crystal; symmetry; theory; excess of the least direct gap over the band gap by DD-r2SCANH [eV]
KTaCu2AgF14; R-3; ML-DD-r2SCANH with spin-orbit coupling; 0.014